A fitted model's guesses for materials that may not exist:

With ML-r2SCAN, we obtain for Eu9Gd3Co2Ge12Pt6 in P1 a bulk modulus B of 75 GPa.

Calculations on BiCa₂I in R-3m with ML-r²SCAN+rVV10 yield a bulk modulus B of 27.6 GPa.

Calculations on Re₄Ca₂₇Sr₉O₃₆ in C2/c with ML-r2SCAN yield a bulk modulus B of 112 GPa.

Calculations on AuCuPdMg in F-43m with ML-r2SCAN yield a bulk modulus B of 131 GPa.

Calculations on Li4CdZnGe2O8 in P2/c with ML-r2SCAN yield a bulk modulus B of 96 GPa.

With ML-r2SCAN, we obtain for InPdRhTi in F-43m a bulk modulus B of 174 GPa.

With ML-r²SCAN+rVV10, we obtain for InSnI3 in R-3 a bulk modulus B of 12.8 GPa.

With ML-r²SCAN+rVV10, we obtain for Bi₄Se₃S in R-3m a bulk modulus B of 36.7 GPa.